Note: every value here is a machine-learned estimate of the named method's result; none was calculated or measured. Some random noise has been added.

Applied to a vacancy decorated with three Si and one P on adjacent substitutional sites in Ge, ML-predicted HSE06 gives the full dissociation energy (cost of separating the cluster into a vacancy and individual dopants, all neutral) as 1.27 eV.
The predicted binding energy (neutral pair relative to its separate neutral parts, positive if bound) for a pair of adjacent defects in SiGe (F-43m) comprising the C_Ge substitutional defect and Se occupying one Si site, using ML-predicted HSE06, is 0.9 eV.
Result for a defect pair in Si (Fd-3m) with Bi on a host lattice site next to Al at an interstitial site, ML-predicted HSE06 level, pair binding energy (energy of the isolated neutral defects minus that of the neutral pair): 0.0 eV.
System: a complex of an interstitial H atom and Ta at an interstitial site at nearest-neighbour separation in Si (Fd-3m); functional: ML-predicted HSE06; complex binding energy (sum of the two neutral formation energies minus that of the neutral pair): 1.4 eV.
Modelling substitutional Ni on the Si site next to Cu at a site normally held by Si in SiGe with ML-predicted HSE06, one finds that the pair dissociation energy (energy needed to split the neutral pair into isolated neutral defects) is 0.1 eV.
At the ML-predicted HSE06 level, the complex binding energy (sum of the two neutral formation energies minus that of the neutral pair) for one F atom in an interstitial position as a nearest neighbour of one Co atom in place of a host Si atom in SiGe (F-43m) is 1.2 eV.
Going by ML-predicted HSE06, the defect-defect binding energy for the N_i defect directly beside substitutional Fe in germanium (remark: all defects neutral) should be about 2.0 eV.
Question: For the Li interstitial trapped by a vacancy with four B on neighbouring lattice sites in Si, what is the interstitial trapping energy (energy before capture minus energy after, neutral charge states throughout) in ML-predicted HSE06? Answer: 1.9 eV.
